Machine-learning estimates for possibly hypothetical materials:

TiN(001) on C-ended Ti3AlC(001) (antiperovskite structure) by ML-r2SCAN+rVV10 (remark: this method failed a lab check) -> work of adhesion (at most twice the metal's surface energy) 2.17 J/m²
NbC (001)/Zn (0001) interface by ML-r2SCAN+rVV10 (remark: this method failed a lab check) -> work of adhesion (at most twice the metal's surface energy) 1.17 J/m²
Al(111) on NbC(110) (rock salt structure) by ML-r2SCAN+rVV10 (remark: this method failed a lab check) -> work of adhesion (at most twice the metal's surface energy) 2.01 J/m²
CuAu(101) on LiGaO2(100) (β-NaFeO2 structure) by ML-r2SCAN+rVV10 (remark: this method failed a lab check) -> work of adhesion (at most twice the metal's surface energy) 1.48 J/m²